Approximate values: calculated results with some random noise added.

The approximate HSE data give the interstitial energy in the In₀.₂₅Ga₀.₇₅As interior with respect to the main interface site for interstitial F at the In₀.₂₅Ga₀.₇₅As/GaAs(001) interface (2D concentration of 1.56×10¹⁴ atoms per cm²) as 0.05 eV.
This section concerns He interstitial migration in bixbyite indium oxide (Ia3̄, neutral), whose E_mig for 3D diffusion in approximate r²SCAN is about 1.29 eV.
Next is a film of Fm3̄m Au(100) on Ccce AuSn₄(010), where approximate r2SCAN+rVV10 puts the interface separation energy at 1.54 J m-2.
For Se substituting for Si in atomic plane 3 of the interface between amorphous Ti₀.₃₃(Si,Ge)0.67 and Si₀.₅Ge₀.₅ (site 1, coordinated by 3 Ge and 1 Si, sample 4), the segregation energy relative to the bulk expected from approximate HSE06 + SOC is about -1.44 eV.
The value we adopt for the approximate HSE06 + SOC conduction band offset (In₀.₇₅Al₀.₂₅P relative to InP) of the junction between InP and InₓAl₁₋ₓP (x = 0.75) on a (001) In₀.₈₁₂₅Al₀.₁₈₇₅P substrate is about 0.41 eV.
The highest solute-jump saddle-point energy E_sp that approximate HSE assigns to Sc migration by the vacancy mechanism in HfO2 (Pca21, polar orthorhombic, on Hf's site, paired with a vacancy of Hf, charge -5) (remark: The guest and the vacancy have formal charges of one sign, so they may repel, and be kept together only by the definition; The r2SCAN search in 96 sites also met a path whose top is at only about 2.2 eV) is 2.0 eV.
In approximate HSE, the (−/2−) thermodynamic transition level below the conduction band edge associated with Cl on O's site next to a vacancy of Al in α-Al2O3 (R-3c) (remark: Cl_O–v_Al can rearrange into a lower defect) is about 6.43 eV.
Note on substitutional Zr on the Hf site neighboring a vacancy on the Hf sublattice (Zr_Hf–V_Hf) in monoclinic hafnium oxide (remark: the host may rearrange around Zr_Hf–v_Hf(-1); the host may rearrange around v_Hf(-1)): pairing energy for Zr_Hf⁰ + V_Hf⁻ -> (Zr_Hf-V_Hf)⁻ (energy cost of separating the pair) with approximate HSE is -0.07 eV.
With the approximate HSE functional, the metastable (0/−) thermodynamic transition level below the conduction band edge for substitutional F on the O site neighboring substitutional Sn on the Hf site (F_O–Sn_Hf) in m-hafnium oxide works out to about 1.23 eV.
Evaluating the electron barrier height for IrSn₂ on Ge(110) (remark: this method failed its lab check) with approximate r2SCAN with HSE06 band edges gives 1.19 eV.
Note on the S-segregated Σ5(310) boundary in Mo (interstitial position 1): E_seg per defect with approximate LDA (Quantum ESPRESSO, on a learned potential's structure) is -2.2 eV.
